Machine-learning estimates, not calculations

ML-HSE06 predicts that an extra F atom between lattice sites and an interstitial C atom on neighbouring sites in monoclinic HfO2 (remark: shallow levels aren't counted) has a thermodynamic charge transition level (-1/-3) from the valence band of 3.93 eV. surrogate HSE06 predicts that the Cu interstitial as a nearest neighbour of an extra O atom between lattice sites in corundum (Al2O3) (remark: shallow levels aren't counted) has a position of the +1/0 level above the VBM of 3.74 eV.